Predictions of a model fitted to DFT for possibly hypothetical materials

[ML-r2SCAN] Rh2Be2Zn (I4/mmm): rigidity modulus = 94 GPa
[ML-r2SCAN] Nb4N5/Ge(110) Schottky junction: interfacial energy = 1.70 J/m2
[ML-r2SCAN+rVV10] rock salt-structured NbC(110)/Ag(111) interface (remark: this method failed a lab check): ideal work of separation = 2.45 J/m2
[ML-r2SCAN] amorphous La2O3–Al2O3–SiO2 (44.7 mol% La2O3, 30.7 mol% Al2O3, 24.6 mol% SiO2) (remark: a learned potential made the glass): estimated Eg (with band tails) = 4.22 eV
[ML-r2SCAN] HfSi/GaN(000-1) Schottky junction: interfacial energy = 0.47 J/m2
[ML-r2SCAN] Mg3PdZn2 (Cmmm): formation enthalpy = -0.31 eV atom⁻¹
[ML-r2SCAN+rVV10] tetragonal La2O2Te(101) grown on cubic YH2(111) (remark: this method failed a lab check): ideal work of separation = 0.68 J/m2
[ML-r2SCAN+rVV10 with HSE06 band edges] film of face-centered cubic Ag(111) on cubic ScN(100) (remark: this method failed a lab check): n-SBH = -0.02 eV
[ML-r2SCAN+U] Fe3Ru4O12 (Im-3): intraband plasma frequency = 1.43 eV
[ML-r2SCAN] HfMnLa2 (Amm2): incompressibility = 41.6 GPa
[ML-r2SCAN] RuC2(001) slab (Pmmn): work function = 4.63 eV
[ML-r2SCAN] RbMg5Ga3(021) slab (Cmcm): surface formation energy = 0.60 J/m2
[ML-r2SCAN+U] MgSrP2O7 (P-1): incompressibility = 74 GPa
[ML-HSE06] RbMgSb (R-3): ion-clamped dielectric constant = 6.56
[ML-r2SCAN] Co3Be2Si (P-3m1): electrical resistivity at 300 K = 4.8 micro-ohm cm
[ML-r2SCAN+U] Ni8Sn7Ge(BO3)16(0001) slab (R-3): surface formation energy = 1.26 J/m2